Estimated by a model fitted to DFT

* DyH2(111) (Fm-3m) grown on InSe(0001) (P63/mmc): ML-r²SCAN+rVV10 (remark: this method failed a lab check: work of separation) separation work 0.76 J m⁻²
* Hf2Ge(211) (I4/mcm) grown on PbS(111) (Fm-3m): ML-r²SCAN+rVV10 (remark: this method failed a lab check: work of separation) separation work 1.54 J m⁻²
* Co(111) (Fm-3m) grown on Ni3Si(100) (Pm-3m): ML-r²SCAN+rVV10 separation work 4.63 J m⁻²
* Co2Si(001) (Pnma) grown on Pb(100) (Fm-3m): ML-r²SCAN+rVV10 separation work 1.98 J m⁻²
* Ta2GaC(0001) (P63/mmc) grown on CdTe(100) (F-43m): ML-r²SCAN+rVV10 (remark: this method failed a lab check: work of separation) separation work 2.12 J m⁻²
* LiZn(110) (Fd-3m) grown on RbDyO2(10-14) (R-3m): ML-r²SCAN+rVV10 (remark: this method failed a lab check: work of separation) separation work 0.88 J m⁻²
* AgI(100) (F-43m) grown on Ba2ZrO4(001) (I4/mmm): ML-r²SCAN+rVV10 separation work 0.49 J m⁻²
* ZnS(100) (F-43m) grown on MgGeN2(010) (Pna21): ML-r²SCAN+rVV10 separation work 1.7 J m⁻²
* P-3m1 Sb2Te(0001) on I4/mmm In(101): ML-r²SCAN+rVV10 separation work 0.52 J m⁻²
* Co2FeAl(111) (Fm-3m) grown on PbI2(0001) (P63mc) [4H polytype]: ML-r²SCAN+rVV10 (remark: this method failed a lab check: work of separation) separation work 1.06 J m⁻²
* Rh2P(100) (Fm-3m) grown on La2BiO2(103) (I4/mmm): ML-r²SCAN+rVV10 separation work 2.39 J m⁻²
* I4/mmm TiAl3(112) on Pmmn RuB2(110): ML-r²SCAN+rVV10 separation work 3.69 J m⁻²